Machine-learning estimates, not calculations

[ML-estimated r2SCAN+rVV10] P6/mmm BaAg5(10-10) on Im-3m Ta(110): work of separation W_sep = 2.75 J m⁻²
[ML-estimated r2SCAN+rVV10] Au(100) on cubic CuI(111)A (remark: this method failed a lab check: work of separation): work of separation W_sep = 0.93 J m⁻²
[ML-estimated r2SCAN+rVV10] V3Ge(100) on CoPt(001): work of separation W_sep = 4.4 J m⁻²
[ML-estimated r2SCAN+rVV10] Y4C5(100) on ZnCl2(100) (remark: this method failed a lab check: work of separation): work of separation W_sep = 1.45 J m⁻²
[ML-estimated r2SCAN+rVV10] interface between AgMg(110) and CrB-type VB(101) (remark: this method has passed no lab check, and failed one on pairs that react): work of separation W_sep = 2.46 J m⁻²
[ML-estimated r2SCAN+rVV10] Re(0001) on Ni2Si(210) (Co2Si structure) (remark: this method has passed no lab check, and failed one on pairs that react): work of separation W_sep = 4.34 J m⁻²
[ML-estimated r2SCAN+rVV10] PtGe2(110) on Ge(100) (remark: this method failed a lab check: work of separation): work of separation W_sep = 1.72 J m⁻²
[ML-estimated r2SCAN+rVV10] Zr3Al3C5(0001) on ZnO(0001)B (remark: this method failed a lab check: work of separation): work of separation W_sep = 4.29 J m⁻²
[ML-estimated r2SCAN+rVV10] Nb(110) on PdHg(110): work of separation W_sep = 3.18 J m⁻²
[ML-estimated r2SCAN+rVV10] ThO2(110) on KDyS2(10-14): work of separation W_sep = 1.15 J m⁻²
[ML-estimated r2SCAN+rVV10] BaMoO3(100) on Ir2P(110): work of separation W_sep = 2.09 J m⁻²
[ML-estimated r2SCAN+rVV10] Sc2C(0001) on ZnAl2O4(111) (remark: this method failed a lab check: work of separation): work of separation W_sep = 2.92 J m⁻²
[ML-estimated r2SCAN+rVV10] Im-3m Cs(110) on Fm-3m CoSi2(111): work of separation W_sep = 1.15 J m⁻²
[ML-estimated r2SCAN+rVV10] P-3m1 ZrTe2(0001) on Immm Sr2PdO3(001) (remark: this method failed a lab check: work of separation): work of separation W_sep = 0.51 J m⁻²
[ML-estimated r2SCAN+rVV10] C2/m Ni3Sn4(100) on P-3m1 La2O2S(0001) (remark: this method failed a lab check: work of separation): work of separation W_sep = 1.29 J m⁻²
[ML-estimated r2SCAN+rVV10] Fm-3m Au(100) on Pm-3m NbIr3(110): work of separation W_sep = 3.73 J m⁻²
[ML-estimated r2SCAN+rVV10] TbMg(100) on Dy2O2Te(102) (remark: this method failed a lab check: work of separation): work of separation W_sep = 1.69 J m⁻²
[ML-estimated r2SCAN+rVV10] Bi(01-12) on Sb(0001): work of separation W_sep = 0.36 J m⁻²
[ML-estimated r2SCAN+rVV10] Nb2Se3(10-1) on ZnSe(110) (remark: this method failed a lab check: work of separation): work of separation W_sep = 0.32 J m⁻²
[ML-estimated r2SCAN+rVV10] Ti(10-11) on MoP2(010): work of separation W_sep = 4.69 J m⁻²
[ML-estimated r2SCAN+rVV10] Pm-3m ScF3(110) on F-43m TiNiSn(110): work of separation W_sep = 1.1 J m⁻²
[ML-estimated r2SCAN+rVV10] Nd(0001) on NiSb(10-10): work of separation W_sep = 2.49 J m⁻²
[ML-estimated r2SCAN+rVV10] Pd(001) on MoSi2(110) (molybdenum disilicide structure) (remark: this method has passed no lab check, and failed one on pairs that react): work of separation W_sep = 4.25 J m⁻²
[ML-estimated r2SCAN+rVV10] Ti2O(0001) on YAg(111): work of separation W_sep = 3.01 J m⁻²
[ML-estimated r2SCAN+rVV10] TaC(100) on ZnP2(001) (remark: this method failed a lab check: work of separation): work of separation W_sep = 0.92 J m⁻²
[ML-estimated r2SCAN+rVV10] cubic GeTe(110) on SrN6(011): work of separation W_sep = 0.38 J m⁻²
[ML-estimated r2SCAN+rVV10] Si(100) on LaCuOS(001): work of separation W_sep = 2.31 J m⁻²
[ML-estimated r2SCAN+rVV10] α-W(111) on PrH2(111): work of separation W_sep = 2.74 J m⁻²
[ML-estimated r2SCAN+rVV10] Pd(110) on NbPd3(001): work of separation W_sep = 4.75 J m⁻²
[ML-estimated r2SCAN+rVV10] LiZn(110) on Y3TaO7(100) (remark: this method failed a lab check: work of separation): work of separation W_sep = 1.42 J m⁻²
[ML-estimated r2SCAN+rVV10] F-43m CuBr(110) on Pnma YScO3(100): work of separation W_sep = 0.91 J m⁻²
[ML-estimated r2SCAN+rVV10] LaRh2(100) on IrO2(100): work of separation W_sep = 4.35 J m⁻²